formula; space group; system; functional; remark; result
TlUO3F; P21/m; -; ML-HSE06+D3; -; formation energy -2.75 eV/atom
KAl2InSb2O12; P21/m; -; ML-r2SCAN and HSE06; -; high-frequency relative permittivity 2.97
Sc3CoC4 on an InAs (001) substrate; -; -; ML-DFT-r2SCAN; -; γ_int -0.31 J/m2
melt-quenched amorphous Sn16.3Zn14.7Al8.7O60.3; -; -; ML-r2SCAN+rVV10; a learned potential made the glass; ΔEf -2.02 eV/atom
Y2Pd(SO4)2(TeO3)2; P-1; (010) surface, from the bulk band edges; ML-DFT-HSE06; -; ionization energy 7.64 eV
MnFe3B4; Pm; -; ML-DFT-r2SCAN; -; electrical resistivity at 300 K 38.8 micro-ohm cm
Gd6CrSi2S14; P1; (001) surface plane, from the bulk band edges; ML-DFT-HSE06; -; ionization energy 5.35 eV
NaCa2AlO4; Pmn21; -; ML-DFT-r2SCAN; -; predicted E_gap 4.12 eV
HfAl3 on a SiGe (110) substrate; -; -; ML-r2SCAN with HSE06 band edges; this method failed a lab check; Ec − EF at the interface 0.57 eV
Ge/Si0.5Ge0.40625Sn0.09375 on Ge(110); -; -; ML-HSE06 with spin–orbit coupling; this method failed a lab check; valence band discontinuity ΔEv (positive if higher in the first layer) 0.26 eV
SrAg3Al2; Cmcm; -; ML-DFT-r2SCAN; -; bulk modulus 67 GPa
SrZr6O13; P-1; -; ML-r2SCANh; -; εs 19.1
disilver chromate (Ag2CrO4); I-42m; -; ML-DFT-r2SCAN; -; conduction-band effective mass 1.96 m0
AlSiO3; P-31m; substitutional N on the O site; ML-r2SCAN with HSE06 band edges; further charges may be stable; (+1/0) CTL above the VBM 0.53 eV
CaAu6Zn; P4/mmm; -; ML-DFT-r2SCAN; -; bulk modulus 107 GPa
melt-quenched amorphous arsenic-antimony-sulfur (5 at.% As, 7 at.% Sb and 88 at.% S); -; -; ML-r2SCAN+D3; a learned potential made the glass; predicted Eg (without band tails) 2.08 eV